Fr₂GeS₃(201̄) slab (C2/m, no. 12), from the bulk band edges by ML-r2SCAN+rVV10 → ionization energy 4.50 eV
Pu₁₅ZrMnIr₉Au₄ (C2, no. 5) by ML-r2SCAN, from the Fermi surface → mean plasma frequency 1.27 eV
MgPd (100) on top of LuVO₄ (100) by ML-r2SCAN+rVV10 (remark: this method failed a lab check) → work of separation 1.15 J/m²
film of V₂AlC on AlN (101̄0) by ML-r2SCAN with HSE06 band edges (remark: this method failed a lab check) → electron barrier 2.61 eV
La₁₁Rh₄Mn₉ (Cmmm, no. 65) by ML-r2SCAN → plasma frequency 1.72 eV
amorphous Ir53Te25Bi22 oxide by ML-r2SCAN+rVV10 (remark: a learned potential made the glass) → density 7.70 g/cm³
GaAs0.6875Sb0.3125/AlAs0.625P0.375 on In0.625Al0.375P(001) by ML-HSE06+SOC (remark: this method failed a lab check) → electron barrier from the first layer into the second -0.10 eV
Sr₂Al₃GaC₄ (I4̄m2, no. 119) by ML-r2SCAN (remark: without LO-TO splitting) → highest zone-center phonon frequency 700 cm-1
film of IrSn₂ on ZnTe (001) by ML-r2SCAN with HSE06 band edges (remark: this method failed a lab check) → electron barrier 1.29 eV
Ag₂MgSiTe₄ (I4̄, no. 82) by ML-r2SCAN → mean lattice thermal conductivity with one isotope of each element at 300 K by the Boltzmann equation in r2SCAN 0.93 W/(m K)
TiV₂O₇ (Pa3̄, no. 205), vanadium-on-Ti antisite by ML-HSE06 (remark: further charges may be stable) → transition level above valence band (0/-1) 2.61 eV
amorphous Ir58Ti42 oxide by ML-r2SCAN with HSE06's shift (remark: a learned potential made the glass; this method failed a lab check) → predicted Tauc gap 3.64 eV
Ga2Te3 (R-3c), (10-14) surface by ML-r2SCAN+rVV10 → work function 5.27 eV
CdBe4Te4S (R3m), temperature: 300 by ML-r2SCAN → mean lattice thermal conductivity with one isotope of each element at 300 K by the Boltzmann equation in r2SCAN 15.4 W/(m K)
amorphous hafnium lanthanum aluminum oxynitride (La/(Hf+La+Al) = 0.02, Al/(Hf+La+Al) = 0.02, N/(N+O) = 0.3) by ML-r2SCAN (remark: a learned potential made the glass) → static dielectric constant 22.8
MnHfSe₃ (Cmcm, no. 63) by ML-r2SCAN (remark: without LO-TO splitting) → highest zone-center phonon frequency 247 cm-1
Pu₁₂Ga₁₁MnO₄₈ (Cmmm, no. 65) by ML-HSE06 → predicted band gap 1.78 eV
Ti₇TeO₁₆ (P1, no. 1), Al dopant on a Ti site by ML-r2SCAN with HSE06 band edges (remark: further charges may be stable) → transition level above valence band (0/-1) 0.79 eV
ScFe₃Rh₄(100) slab (Im3̄m, no. 229) by ML-r2SCAN → adsorption energy of O by r2SCAN -1.37 eV
Zn₂LaNbO₆ (P2₁/c, no. 14), La-on-Nb antisite, growth conditions giving the lowest defect formation energy by ML-r2SCAN with HSE06 band edges (remark: further charges may be stable) → formation energy with Fermi level in mid gap 1.67 eV
LaCeO₂Se (P3m1, no. 156) by ML-r2SCANh → static dielectric constant 17.9
YNiSi(101) slab (Pnma, no. 62) by ML-r2SCAN → adsorption energy of H2O by r2SCAN -0.95 eV
Nb₄BSe₅ (C2/m, no. 12) by ML-r2SCAN+rVV10 → predicted band gap 0.00 eV
Mg₃SrTeSe₃ (Cm, no. 8) by ML-r2SCAN+rVV10 → formation energy -1.55 eV/atom